Machine-learning estimates, not calculations

film of HfTe₃(001) on LuMg(100)
functional: ML-estimated r2SCAN+rVV10
work of separation: 2.55 J/m²

Pnma Co2Si(100) on I4/mmm SrGa4(103)
functional: ML-estimated r2SCAN+rVV10
work of separation: 3.16 J/m²

film of Ti₅Al₂C₃(0001) on CsS(011)
functional: ML-estimated r2SCAN+rVV10
remark: this method failed a lab check: work of separation
work of separation: 2.33 J/m²

film of Al(111) on LaCrO₃(110)
functional: ML-estimated r2SCAN+rVV10
remark: this method failed a lab check: work of separation
work of separation: 1.89 J/m²

film of CdSiAs₂(110) on SnSe(010) [Cmcm]
functional: ML-estimated r2SCAN+rVV10
work of separation: 0.34 J/m²

film of ZrSi₂(001) on NbGa₃(001)
functional: ML-estimated r2SCAN+rVV10
work of separation: 3.03 J/m²

film of rhombohedral LaAlO₃(011̄2) on WO₃(001)
functional: ML-estimated r2SCAN+rVV10
work of separation: 2.28 J/m²

film of ScB₂(0001) on RuB₂(110)
functional: ML-estimated r2SCAN+rVV10
work of separation: 4.72 J/m²